Estimated by a model fitted to DFT

According to estimated HSE06, the F(i)–Zr(Al) center in θ-aluminium oxide (remark: shallow levels aren't counted) has a transition level below conduction band (0/-1) of 0.67 eV.
At the ML-predicted HSE06 level, the Ga(Zr)–Ca(Zr) center in ordered Hf0.5Zr0.5O2 in No. 7 (long-range-ordered alloy) (remark: shallow levels aren't counted) shows a transition level below conduction band (0/-1) of 4.61 eV.
According to estimated HSE06, the P(Si)–Ca(Si) center in quartz (silicon dioxide) in No. 154 (remark: shallow levels aren't counted) has a transition level below conduction band (+1/0) of 6.24 eV.
At the ML-predicted HSE06 level, the Li(i)–Si(O) center in cubic scandium(III) oxide (remark: shallow levels aren't counted) shows a transition level below conduction band (+3/+1) of 2.97 eV.
According to surrogate HSE06, the Si(La)–C(La) center in A-lanthanum(III) oxide (remark: shallow levels aren't counted) has a transition level below conduction band (+5/+4) of 5.05 eV.
According to estimated HSE06, Cl on C's site next to Ti on Si's site in 4H-SiC in P63mc (remark: shallow levels aren't counted) has a transition level below conduction band (0/-1) of 0.41 eV.
According to ML-estimated HSE06, Fe on Al's site next to Sn on Al's site in wurtzite AlN in P63mc (remark: shallow levels aren't counted) has a transition level below conduction band (+1/0) of 2.85 eV.
At the ML-HSE06 level, the Mn(i)–Si(Hf) center in HfSiO4 (hafnium orthosilicate) in No. 141 (remark: shallow levels aren't counted) shows a transition level below conduction band (0/-1) of 2.43 eV.
At the ML-estimated HSE06 level, Ca on Hf's site next to interstitial N in monoclinic HfO2 in P21/c (remark: shallow levels aren't counted) shows a transition level below conduction band (+1/0) of 4.08 eV.
According to estimated HSE06, the H(i)–Co(i) center in C-type yttrium(III) oxide (remark: shallow levels aren't counted) has a transition level below conduction band (0/-1) of 1 eV.
At the estimated HSE06 level, the Ga(Zr)–C(Zr) center in monoclinic zirconium oxide in No. 14 (remark: shallow levels aren't counted) shows a transition level below conduction band (+2/+1) of 4.63 eV.
According to surrogate HSE06, Cu on In's site next to S on O's site in bixbyite In2O3 in Ia-3 (remark: shallow levels aren't counted) has a transition level below conduction band (+2/0) of 0.82 eV.
According to ML-predicted HSE06, O on In's site next to Sb on In's site in InGaZnO4 in P2/m (an ordered alloy) (remark: shallow levels aren't counted) has a transition level below conduction band (+2/+1) of 1.37 eV.
According to ML-predicted HSE06, the V(N)–Zr(Si) center in sinoite (disilicon dinitride oxide) (remark: shallow levels aren't counted) has a transition level below conduction band (0/-1) of 3.22 eV.
At the surrogate HSE06 level, the Hf(B)–As(B) center in cubic boron monoarsenide in No. 216 (remark: shallow levels aren't counted) shows a transition level below conduction band (+3/+2) of 1.47 eV.
At the ML-HSE06 level, S on O's site next to interstitial N in wurtzite ZnO in P63mc (remark: shallow levels aren't counted) shows a transition level below conduction band (+2/+1) of 1.96 eV.
According to ML-estimated HSE06, Sc on Si's site next to interstitial Cl in diamond cubic Si in Fd-3m (remark: shallow levels aren't counted) has a transition level below conduction band (+2/+1) of 1.09 eV.
At the ML-predicted HSE06 level, the Be(i)–Hf(Ga) center in wurtzite gallium(III) nitride in No. 186 (remark: shallow levels aren't counted) shows a transition level below conduction band (+3/+1) of 0.36 eV.
At the estimated HSE06 level, the Si(As)–Ni(Ga) center in ZB gallium(III) arsenide (remark: shallow levels aren't counted) shows a transition level below conduction band (-1/-2) of 0.63 eV.